Estimated by a model fitted to DFT

Within surrogate HSE06, the Zn monovacancy paired with one Te atom in place of a host O atom at nearest-neighbour distance in wurtzite ZnO is found to have a defect-pair binding energy for Te_O(+1) + v_Zn(+1) → Te_O–v_Zn(+2) of 5.17 eV.
Within ML-estimated r2SCAN, Cr on interstitial sites carrying total charge +1 in ZnTe (zinc-blende) is found to have an activation energy for migration of 0.49 eV.
Within ML-HSE06, the Hf interstitial [+2] in Y2O3 (bixbyite) is found to have a migration enthalpy of 2.16 eV.
Within surrogate HSE06, an extra, interstitial Co atom paired with an extra, interstitial Si atom in diamond cubic Si (space group Fd-3m) is found to have a binding energy with the Fermi level at mid-gap of 0.87 eV.
Within ML-predicted HSE06, a Ga atom occupying a Si site next to Sc on the Ge site in SiGe, ordered as zinc blende (the real alloy is random) is found to have a Fermi-level-dependent binding energy at the valence band's top of 0.14 eV.
Within estimated HSE06, Be on Ti's site next to Cl on O's site in anatase TiO2 (remark: shallow levels aren't counted) is found to have a transition level below conduction band (+1/-1) of 2.14 eV.
Within estimated HSE06, Se migration by the interstitial mechanism in In2O3 (space group Ia-3) (bixbyite, charge 0) is found to have a migration barrier of 1.24 eV.
One Cl atom in an interstitial position and an extra C atom between lattice sites on neighbouring sites in 4H-SiC (space group P63mc) was studied in ML-predicted HSE06, where its binding energy (attraction positive) for C_i(+2) + Cl_i(+1) → C_i–Cl_i(+3) equals 0.18 eV.